Estimates for ideal, clean interfaces

Calculations on an orthorhombic Pt2Ge3(100)/orthorhombic Nb3B4(001) junction with ML-predicted r2SCAN+rVV10 yield a work of separation of 4.29 J/m².

Calculations on Ir(001)/B-terminated rhenium diboride-structured ReB2(0001) with ML-predicted r2SCAN+rVV10 (remark: this method has passed no lab check, and failed one on pairs that react) yield a work of separation of 4.45 J/m².